Machine-learning estimates, not calculations

Compound; Space group; System; Functional; Remark; Result
4H-SiC; P63mc; Ga on C's site next to interstitial H; ML-predicted HSE06; -; binding energy for E_F pinned at the valence band's top 0.3 eV
HfO2; P21/c; mobile interstitial Re [+3], monoclinic; ML-estimated r2SCAN; -; migration barrier 3.22 eV
baddeleyite (ZrO2); -; empty Zr lattice site in the first coordination shell of the C_i defect; ML-estimated HSE06; shallow levels aren't counted; 0/-2 charge-state transition energy above the VBM 3.51 eV